# Surrogate-model predictions for materials that may not exist (not first-principles results)

Q: What does ML-r2SCAN give for a (010)-oriented NaGaPt₂O₆ surface in C222₁, no. 20?
A: The ionization potential is 4.3 eV.

Q: What does ML-r2SCAN+rVV10 give for a (0001)-oriented Ac₃Al₃Mo₂Se₁₃ surface in P312, no. 149?
A: The ionization potential is 5.0 eV.

Task: estimate the ML-r2SCAN result for the (111̄) facet of MgMnO(PO₄) in Cc, no. 9.
Answer: ionization potential 6.6 eV

Task: estimate the ML-r2SCAN result for the (101) facet of Ga₂O(PO₄) in P1̄, no. 2.
Answer: ionization potential 7.4 eV

Task: estimate the ML-r2SCAN+rVV10 result for the (112̄0) facet of SeF₆ (selenium hexafluoride) in P3̄m1, no. 164.
Answer: ionization potential 10.3 eV

Task: estimate the ML-r2SCAN result for a (011)-oriented Ba₅TaMo₄O₉F₂₁ surface in P1, no. 1.
Answer: ionization potential 8.1 eV

Q: What does ML-r2SCAN+rVV10 give for a (001)-oriented Hf₂ON₂ surface in C2/m, no. 12?
A: The ionization potential is 6.0 eV.

Q: What does ML-r2SCAN+U give for the (01-12) surface of ZnNi4O8 in R-3m?
A: The ionization potential is 6.6 eV.

Task: estimate the ML-r2SCAN+U result for the (001) surface of ThO2 in Pbcn.
Answer: ionization potential 5.8 eV

Q: What does ML-r2SCAN+rVV10 give for the (131) surface of SmPtGeBr7 in Cmcm (remark: 4f levels left out)?
A: The ionization potential is 6.3 eV.

Task: estimate the ML-r2SCAN result for a (001)-oriented PbZrS₄ surface in I4₁/a, no. 88.
Answer: ionization potential 6.0 eV

Task: estimate the ML-r2SCAN+rVV10 result for the (110) surface of BaCaPdTiO6 in F-43m.
Answer: ionization potential 6.2 eV

Q: What does ML-r2SCAN give for a (001)-oriented RbCaScS₃ surface in P2₁/m, no. 11?
A: The ionization potential is 2.8 eV.

Q: What does ML-r2SCAN+rVV10 give for a (100)-oriented La₃GaTe₆ surface in Cmc2₁, no. 36?
A: The ionization potential is 4.8 eV.

Task: estimate the ML-r2SCAN result for a (11̄1)-oriented Ge₅N₄H₈ surface in P1̄, no. 2.
Answer: ionization potential 5.5 eV

Q: What does ML-r2SCAN give for a (010)-oriented BiRuS surface in Pbca, no. 61?
A: The ionization potential is 4.6 eV.